Estimates for ideal, clean interfaces

CdGeAs2(100) with a LaS(100) overlayer by ML-predicted r²SCAN+rVV10 (remark: this method failed a lab check: work of separation) => work of separation 1.41 J m⁻²
Sb2TeSe2(0001) with an AlB2(10-11) overlayer by ML-predicted r²SCAN+rVV10 (remark: this method failed a lab check: work of separation) => work of separation 0.39 J m⁻²
Fd-3m Y2Ti2O7(100) on Fm-3m RbI(100) by ML-predicted r²SCAN+rVV10 => work of separation 0.6 J m⁻²
Ti3AlC(110) with an Os(0001) overlayer by ML-predicted r²SCAN+rVV10 => work of separation 5.1 J m⁻²
Pt(111)/ZnWO4(010) interface by ML-predicted r²SCAN+rVV10 (remark: this method failed a lab check: a work of adhesion's change between two substrates) => work of separation 0.82 J m⁻²
K2PtS2(001) with a Fe2B(001) overlayer by ML-predicted r²SCAN+rVV10 (remark: this method failed a lab check: work of separation) => work of separation 0.34 J m⁻²
Ru(0001) on GaPO4(01−12) (berlinite structure) by ML-predicted r²SCAN+rVV10 (remark: this method failed a lab check: a work of adhesion's change between two substrates) => work of separation 1.3 J m⁻²
Pmmn TaNi3(010) on Pnma LaAsTe(101) by ML-predicted r²SCAN+rVV10 (remark: this method failed a lab check: work of separation) => work of separation 2.3 J m⁻²
CaCd2Sb2(10-11) with a Sn(100) overlayer by ML-predicted r²SCAN+rVV10 (remark: this method failed a lab check: work of separation) => work of separation 0.6 J m⁻²
BaAg2(011) with a Th(110) overlayer by ML-predicted r²SCAN+rVV10 => work of separation 1.34 J m⁻²
TbMg(100) with a ScB2(10-11) overlayer by ML-predicted r²SCAN+rVV10 => work of separation 2.6 J m⁻²
Ge(110) with a HfSi2(021) overlayer by ML-predicted r²SCAN+rVV10 (remark: this method failed a lab check: work of separation) => work of separation 1.82 J m⁻²
SrPd5(10-10) with a Pd2Si(0001) overlayer by ML-predicted r²SCAN+rVV10 => work of separation 3.34 J m⁻²
Ca(111)/LiTaO3(10−10) interface by ML-predicted r²SCAN+rVV10 (remark: this method failed a lab check: a work of adhesion's change between two substrates) => work of separation 1.53 J m⁻²
P4/mcc TaTe4(100) on Pn-3m SiC2N4(100) by ML-predicted r²SCAN+rVV10 (remark: this method failed a lab check: work of separation) => work of separation 0.63 J m⁻²
AgGaSe2(101) with a SrSn(010) overlayer by ML-predicted r²SCAN+rVV10 (remark: this method failed a lab check: work of separation) => work of separation 0.91 J m⁻²